Q: What does ML-r2SCAN with HSE06 band edges give for the point defect V$_{La}$ in LaBO$_3$ (P6$_3$cm) (at the defect's most favorable μ limit) (remark: further charges may be stable)?
A: The defect formation enthalpy with the Fermi energy at midgap is 1.86 eV.

Q: What does ML-r2SCAN+rVV10 with HSE06 band edges give for Na on Zn's site in MgZnSe2 (R3m) (in the growth that favours it most) (remark: further charges may be stable)?
A: The defect formation enthalpy with the Fermi energy at midgap is 0.50 eV.

Q: What does ML-r2SCAN+rVV10 with HSE06 band edges give for Ca on Al's site in Ca3Al2As4 (Pnnm) (in the growth that favours it most) (remark: further charges may be stable)?
A: The defect formation enthalpy with the Fermi energy at midgap is 0.79 eV.

Task: estimate the ML model of the study of a defect (r2SCAN, against HSE06's band edges) result for the point defect H$_{i}$ in LiAlCl$_4$ (P2$_1$/c) (remark: further charges may be stable).
Answer: defect formation energy at mid-gap under the most favorable growth conditions 2.19 eV

Q: What does an ML model of the study of a defect (r2SCAN, against HSE06's band edges) give for the point defect N$_{S}$ in La$_2$S$_3$ (Pnma) (remark: further charges may be stable)?
A: The defect formation energy at mid-gap under the most favorable growth conditions is 2.01 eV.

Q: What does ML-r2SCAN with HSE06 band edges give for the point defect Vac$_{Co}$ in Cs$_2$CoVSe$_4$ (Fddd) (at the defect's most favorable μ limit) (remark: further charges may be stable)?
A: The defect formation enthalpy with the Fermi energy at midgap is 0.72 eV.

Q: What does ML-r2SCAN with HSE06 band edges give for O replacing F (O(F)) in BaSnF₆ (R3̄) (in the growth limit that most favours this defect) (remark: further charges may be stable)?
A: The defect formation enthalpy with the Fermi energy at midgap is 2.00 eV.

Q: What does ML-r2SCAN with HSE06 band edges give for the point defect N$_{S}$ in ordered Sc$_2$Se$_{0.5}$S$_{2.5}$ (C2/m) (at the defect's most favorable μ limit) (remark: further charges may be stable)?
A: The defect formation enthalpy with the Fermi energy at midgap is 1.73 eV.

Task: estimate the ML model of the study of a defect (r2SCAN, against HSE06's band edges) result for the point defect C$_{i}$ in Ag$_4$MgBeSi$_2$Se$_8$ (P2$_1$2$_1$2$_1$) (remark: further charges may be stable).
Answer: defect formation energy at mid-gap under the most favorable growth conditions 3.55 eV

Q: What does ML-r2SCAN+rVV10 with HSE06 band edges give for the point defect N$_{Te}$ in ordered Mg$_{0.5}$Cd$_{0.5}$Te$_{0.5}$Se$_{0.5}$ (R3m) (at the defect's most favorable μ limit) (remark: further charges may be stable)?
A: The defect formation enthalpy with the Fermi energy at midgap is 1.98 eV.

Q: What does an ML model of the study of a defect (r2SCAN, against HSE06's band edges) give for Sn on Ge's site in Ge (Fd-3m) (remark: further charges may be stable)?
A: The defect formation energy at mid-gap under the most favorable growth conditions is 0.32 eV.

Q: What does ML-r2SCAN+rVV10 with HSE06 band edges give for the point defect La_Rb in Rb₂Cr₂US₆ (C2/m) (in the growth limit that most favours this defect) (remark: further charges may be stable)?
A: The defect formation enthalpy with the Fermi energy at midgap is 0.98 eV.

Q: What does ML-r2SCAN with HSE06 band edges give for the point defect Al$_{Ge}$ in Ge$_7$Si$_{25}$ (P1) (at the defect's most favorable μ limit) (remark: further charges may be stable)?
A: The defect formation enthalpy with the Fermi energy at midgap is 0.47 eV.

Task: estimate the ML model of the study of a defect (r2SCAN, against HSE06's band edges) result for the point defect Ar$_{P}$ in La$_2$P$_4$O$_{13}$ (C222$_1$) (remark: further charges may be stable).
Answer: defect formation energy at mid-gap under the most favorable growth conditions 3.07 eV

Task: estimate the ML-r2SCAN+rVV10 with HSE06 band edges result for interstitial S in Ba3SiS5 (Pnma) (in the growth that favours it most) (remark: further charges may be stable).
Answer: defect formation enthalpy with the Fermi energy at midgap 0.92 eV

Task: estimate the ML-r2SCAN+rVV10 with HSE06 band edges result for the point defect V$_{S}$ in LaBiAl$_2$S$_6$ (Pmn2$_1$) (at the defect's most favorable μ limit) (remark: further charges may be stable).
Answer: defect formation enthalpy with the Fermi energy at midgap 0.93 eV

Q: What does ML-r2SCAN+rVV10 with HSE06 band edges give for the point defect V$_{Te}$ in AgInTeS (Cc) (at the defect's most favorable μ limit) (remark: further charges may be stable)?
A: The defect formation enthalpy with the Fermi energy at midgap is 1.68 eV.

Task: estimate the ML-r2SCAN with HSE06 band edges result for the point defect S$_{O}$ in C$_5$H$_9$NO$_4$ (Ibam) (at the defect's most favorable μ limit) (remark: further charges may be stable).
Answer: defect formation enthalpy with the Fermi energy at midgap 0.95 eV

Task: estimate the ML-r2SCAN with HSE06 band edges result for the point defect Mg$_{Cu}$ in Cu$_2$GeO$_4$ (Fd-3m) (at the defect's most favorable μ limit) (remark: further charges may be stable).
Answer: defect formation enthalpy with the Fermi energy at midgap 0.62 eV

Task: estimate the ML-r2SCAN with HSE06 band edges result for the point defect Zn$_{Sr}$ in ordered SrI$_{1.2}$Cl$_{0.8}$ (Fm-3m) (at the defect's most favorable μ limit) (remark: further charges may be stable).
Answer: defect formation enthalpy with the Fermi energy at midgap 1.40 eV

Q: What does ML-r2SCAN with HSE06 band edges give for the point defect H$_{i}$ in Cu$_3$POSe$_3$ (Cm) (at the defect's most favorable μ limit) (remark: further charges may be stable)?
A: The defect formation enthalpy with the Fermi energy at midgap is 1.41 eV.

Q: What does ML-r2SCAN with HSE06 band edges give for the point defect Sm$_{Zn}$ in ZnTeO$_4$ (Pbcm) (at the defect's most favorable μ limit) (remark: further charges may be stable)?
A: The defect formation enthalpy with the Fermi energy at midgap is 0.62 eV.

Q: What does an ML model of the study of a defect (r2SCAN+rVV10, against HSE06's band edges) give for the point defect H$_{i}$ in ordered W$_{0.5}$Mo$_{0.5}$S$_2$ (P-6m2) (remark: further charges may be stable)?
A: The defect formation energy at mid-gap under the most favorable growth conditions is 2.08 eV.

Q: What does ML-r2SCAN with HSE06 band edges give for the point defect Ca$_{i}$ in LiCaYS$_3$ (C2/m) (at the defect's most favorable μ limit) (remark: further charges may be stable)?
A: The defect formation enthalpy with the Fermi energy at midgap is 0.67 eV.